a-SiO2/(Sm,Ga)Ox/a-HfO2 (Sm:Ga = 75:25 in the interlayer) | ML-r2SCAN (remark: a learned potential made the glass; this method failed a lab check; the HfO2 is largely crystalline) | threshold voltage shift ΔVth -0.390 V
Ba2GeO2S2 (P21/m, monoclinic) | ML-HSE06 | estimated E_gap 4.12 eV
amorphous Al46Si38Co16 oxide | ML-r2SCAN+rVV10 (remark: a learned potential made the glass) | mass per unit volume 2.97 g cm⁻³
Pd alloyed with Ge (T = 550 K) | ML-r2SCAN | Gibbs free energy of grain boundary segregation -0.61 eV
Pm-3m TmIn3(100) on P63/mmc TiSe(10-10) | ML-r2SCAN+rVV10 (remark: this method failed a lab check) | work of separation 1.31 J m⁻²
AcLa2NbFe2BiO11 (P1) | ML-HSE06 | estimated E_gap 1.82 eV
ordered BaMg4.5Zn0.5In (P4/nmm, tetragonal) | ML-r2SCAN | formation enthalpy -0.18 eV atom⁻¹
CaSO4·2H2O gypsum | ML-r2SCAN | formation enthalpy -1.71 eV atom⁻¹
Ti10O13N3 (Cmcm, orthorhombic) | ML-r2SCAN | shear modulus of elasticity 85 GPa
Ce5Pa5Po8Te12 (I4/mmm, tetragonal) | ML-r2SCAN+rVV10 | estimated E_gap 0.00 eV
NiSi2 (111)/monolayer SnSe contact | ML-r2SCAN+rVV10 with HSE06 band edges (remark: this method failed a lab check) | n-type SBH 0.82 eV
LiAlSiS4 (Fmmm, orthorhombic), (012) facet | ML-r2SCAN+rVV10 | ionization energy 6.29 eV